Estimates, from a fitted model

Columns: ML-estimated elastic constant c44 [GPa]; ML-estimated Vickers hardness [GPa]; ML-estimated thermal conductivity κ [W/(m K)]
K2CuTe2F16 9.0, 1.57, 1.3
Rb₄Cd₃HgF₁₂ 17.9, 1.50, 2.0
In₀.₈₉Pd₁.₁₁ 43.4, 4.19, 30
Re₅Sn₃ 59, 6.8, 10
Li0.8Sc0.2 11.5, 0.233, 36
HgP(HF2)2 5.2, 1.13, 1.0
Er₃Ru₅O₁₂ 72, 12.9, 4.9
Mg3Si2I18 6.7, 0.98, 0.64
B₂Te₃ 21.2, 3.46, 6.7
Pt0.4Re0.6 175, 6.7, 38
Ti0.98Y0.02O2 92, 8.2, 5.9
Nd₁₁Ga₁₀ 34.6, 2.91, 7.5
Ba₀.₇₇Fe₀.₂₃O 32.8, 4.48, 1.5
MoBr 11.7, 1.45, 2.8
KCdH₃ (space group Pm3̄m, No. 221) 16.8, 1.26, 2.4
Ti₀.₆₃Ni₁.₃₇ (space group Pm3̄m, No. 221) 89, 4.86, 24